Estimates, from a fitted model

# ML-estimated dielectric constant; ML-estimated band gap E_g [electronvolts]; ML-estimated Debye characteristic temperature [K]; ML-estimated thermal conductivity λ [W/(m K)]
Ba<sub>0.3</sub>Sr<sub>0.7</sub>TiO<sub>3</sub> | 589 3.35 480 4.3
Ca3RhFeSe6 | 14.6 0.84 230 1.1
Ca<sub>4</sub>ErGa<sub>3</sub>O<sub>10</sub> | 12.2 5.06 450 2.6
In<sub>0.25</sub>Tl<sub>0.75</sub>Cl<sub>3</sub> [C2/m] | 7.6 3.21 130 0.65
Hg<sub>3</sub>Nb<sub>2</sub>O<sub>8</sub> | 16.8 3.28 230 1.5
AlZn<sub>2</sub>InH<sub>2</sub>O<sub>6</sub> | 9.1 3.81 470 5.3
GaPSe<sub>4</sub> [P-1] | 9.1 2.33 190 2.0
Er<sub>0.96</sub>Mn<sub>1.04</sub>O<sub>3</sub> | 16.6 1.29 450 3.3
MoO5Sr2 | 13.8 3.51 370 1.9
NBr3 | 4.89 2.75 120 1.3
LiSrVO<sub>4</sub> (lithium strontium vanadate) | 9.8 3.55 420 2.7
PbTi<sub>0.9</sub>Sn<sub>0.1</sub>O<sub>3</sub> | 130 3.71 310 2.0
DyTiNbO6 | 27.0 3.62 480 2.2
Cs<sub>3</sub>Zn<sub>2</sub>Co<sub>5</sub>F<sub>17</sub> | 6.7 4.33 320 1.7
ScMn2PO6 | 13.1 4.01 520 2.9
CuN<sub>2</sub>O<sub>4</sub> | 5.5 2.68 270 2.7